{"formula": "HfPtIrAl", "sg": "F-43m", "xc": "ML-r2SCAN", "F_vib(298 K) [meV per atom]": -36}
{"formula": "film of BiVO4(010) (Pbcn) on CsF(100) (Fm-3m)", "xc": "ML-r2SCAN+rVV10", "interface dipole [eV]": 1.3}
{"formula": "Mg5AuBa2", "sg": "R-3m", "xc": "ML-r2SCAN", "ρλ along the worst axis [×10⁻¹⁶ Ω m²]": 28}
{"formula": "Co2InAlMgHfCe2", "sg": "P1", "xc": "ML-r2SCAN", "absorption cross section per particle volume (C_abs/V) for a small sphere immersed in water, 700 to 1350 nm [μm²/μm³]": 4.8}
{"formula": "C26H26Rh2N8O8", "sg": "P-1", "xc": "ML-r2SCAN+rVV10", "magnetization M [μ_B/atom]": 0.00}
{"formula": "C9H6InO3", "sg": "P2_1/m", "xc": "ML-r2SCAN+rVV10", "energy separation ΔE to the next valence band [eV]": 0.01}
{"formula": "In4Sb3P", "sg": "P-43m", "xc": "ML-r2SCAN+rVV10", "single-crystal elastic constant C12 [GPa]": 41}
{"formula": "AlNd2Si3", "sg": "P6/mmm", "xc": "ML-r2SCAN", "absorption cross section per particle volume (C_abs/V) for a small sphere immersed in water, 400 to 700 nm [μm²/μm³]": 16}